Neural-network predictions for real and hypothetical materials (not calculations).

compound, space group, system, method, result
La2GeMnO6(1 0 -1), "P2_1/c, #14", from the bulk band edges, ML-r²SCAN+U, ionization energy 4.7 eV
MgCuSi, P4/nmm, "Mg migration by the vacancy mechanism, path: the easiest", ML-r²SCAN on a learned potential's paths, migration barrier 0.8 eV